Calculated results with some random noise added

approximate DFT-HSE06 run on AlN (aluminum nitride), zinc–vacancy defect pair (Zn_Al–V_Al) (remark: Zn_Al–v_Al can rearrange into a lower defect) finished: (0/-1) defect level above the top of the valence band = 1.99 eV
approximate DFT-HSE06 run on HfZrO4 (HZO) (Pc, monoclinic), aluminum–lanthanum defect pair (Al_Hf–La_Hf), atomically ordered alloy (remark: the host may rearrange around Al_Hf–La_Hf(0)) finished: (0/-2) defect level above the top of the valence band = 2.21 eV
approximate DFT-HSE06 run on 4H-SiC (P63mc), vacancy of C next to a vacancy of Si finished: (-2/-3) defect level above the top of the valence band = 2.85 eV
approximate DFT-HSE06 run on alpha-quartz silica (P3221, trigonal), zirconium–lithium defect pair (Zr_Si–Li_i) (remark: the host may rearrange around Zr_Si–Li_i(-1)) finished: (0/-1) defect level above the top of the valence band = 5.94 eV
approximate DFT-HSE06 run on α-quartz GeO2 (P3121), Hf on Ge's site next to Y on Ge's site (remark: the host may rearrange around Hf_Ge–Y_Ge(+1); a lower state of Hf_Ge–Y_Ge(+1) may be missing; the host may rearrange around Hf_Ge–Y_Ge(+2)) finished: (+2/+1) defect level above the top of the valence band = 0.6 eV
approximate DFT-HSE06 run on InGaZnO4 (IGZO) (P2/m, monoclinic), zinc divacancy (V_Zn–V_Zn), atomically ordered alloy (remark: v_Zn–v_Zn can rearrange into a lower defect) finished: (-1/-3) defect level above the top of the valence band = 1.56 eV
approximate DFT-HSE06 run on β-Ga2O3 (C2/m), Ca on Ga's site next to Li on Ga's site finished: (-1/-2) defect level above the top of the valence band = 2.21 eV
approximate DFT-HSE06 run on 2H-molybdenum disulphide, molybdenum divacancy (V_Mo–V_Mo) (remark: v_Mo–v_Mo(-1) can rearrange into a lower defect; v_Mo–v_Mo can rearrange into a lower defect; the host may rearrange around v_Mo–v_Mo(-1)) finished: (0/-1) defect level above the top of the valence band = 0.18 eV
approximate DFT-HSE06 run on C (carbon) (Fd-3m, cubic), aluminum–nitrogen defect pair (Al_C–N_C) finished: (0/-1) defect level above the top of the valence band = 5.04 eV
approximate DFT-HSE06 run on bixbyite indium(III) oxide, fluorine–vacancy defect pair (F_O–V_In) (remark: the host may rearrange around F_O–v_In(+2); the host may rearrange around F_O–v_In(+1)) finished: (+2/+1) defect level above the top of the valence band = 0.18 eV
approximate DFT-HSE06 run on monoclinic hafnia, sulfur–silicon defect pair (S_O–Si_Hf) (remark: some electrons of S_O–Si_Hf(-2) may be the host's own; a level of S_O–Si_Hf may be missing) finished: (0/-2) defect level above the top of the valence band = 5.29 eV
approximate DFT-HSE06 run on α-aluminum oxide (R-3c, rhombohedral), carbon–magnesium defect pair (C_Al–Mg_Al) (remark: C_Al–Mg_Al(-4) has rearranged away from the named sites; the host may rearrange around C_Al–Mg_Al(-4); C_Al–Mg_Al(-4) may not be converged) finished: (-2/-4) defect level above the top of the valence band = 6.81 eV
approximate DFT-HSE06 run on GaN (gallium nitride), iron–nitrogen defect pair (Fe_Ga–N_i) finished: (+1/0) defect level above the top of the valence band = 1.97 eV
approximate DFT-HSE06 run on ZnSe (zinc selenide), indium–vacancy defect pair (In_Zn–V_Se) finished: (+3/+1) defect level above the top of the valence band = 0.05 eV
approximate DFT-HSE06 run on bixbyite yttria, hydrogen–oxygen defect pair (H_i–O_i) finished: (+1/-1) defect level above the top of the valence band = 1.73 eV
approximate DFT-HSE06 run on hexagonal lanthana, hydrogen–oxygen defect pair (H_i–O_i) (remark: the host may rearrange around H_i–O_i(-3); H_i–O_i(-3) may not be converged) finished: (-1/-3) defect level above the top of the valence band = 3.54 eV